Estimates, from a fitted model

For each compound: ML-estimated volume per atom [Å^3]; ML-estimated formation enthalpy [eV/atom]
K<sub>2</sub>Ba<sub>4</sub>Ge<sub>8</sub>O<sub>21</sub>, 15.71 -2.4
Te<sub>4</sub>Sb<sub>2</sub>SO<sub>2</sub>F<sub>12</sub>, 19.21 -1.8
NiH<sub>14</sub>O<sub>2</sub>N<sub>4</sub>Cl<sub>4</sub>, 10.25 -0.65
orthorhombic KAs<sub>4</sub>H<sub>8</sub>ClO<sub>2</sub> [P2<sub>1</sub>2<sub>1</sub>2<sub>1</sub>], 14.90 -0.50
Sr<sub>9</sub>V<sub>6</sub>ZnS<sub>25</sub>, 23.5 -1.5
SrCaAlF<sub>7</sub>, 13.19 -4.1
K<sub>2</sub>Al<sub>2</sub>P<sub>0.12</sub>Sb<sub>1.88</sub>O<sub>7</sub>, 17.08 -2.4
TaSe, 18.90 -0.67
Bi<sub>18</sub>Ca<sub>21</sub>Mg<sub>4</sub>, 31.1 -0.9
Li<sub>2</sub>BAu, 12.89 -0.33
NbZn<sub>2</sub>CoO<sub>6</sub>, 10.60 -2.1
orthorhombic RbLa<sub>2</sub>CuS<sub>4</sub> [Cmcm], 25.9 -1.9
AlZnTeAs, 25.3 -0.58
AgS<sub>2</sub>H<sub>8</sub>C<sub>6</sub>O, 11.39 -0.06
CsFe2CdAsO6, 15.23 -1.6
CaTiAl<sub>2</sub>H<sub>4</sub>O<sub>8</sub>, 9.02 -2.5
KH2CSCl3O4, 17.31 -1.1
BaMn<sub>3</sub>O<sub>4</sub>, 13.81 -2.2
PdC<sub>4</sub>O<sub>8</sub>N<sub>10</sub>H<sub>12</sub>, 9.96 -0.33
TlNb<sub>2</sub>AsSe<sub>10</sub>, 26.3 -0.48
Hg<sub>3</sub>H<sub>14</sub>Se<sub>3</sub>N<sub>2</sub>O<sub>16</sub>, 11.01 -0.75
LiAg1.8Al0.2Ge, 16.39 -0.18
CuTe<sub>4</sub>H<sub>2</sub>Ba<sub>6</sub>O<sub>20</sub>, 14.32 -2.1
Pt<sub>3</sub>SCl<sub>3</sub>Br, 22.9 -0.48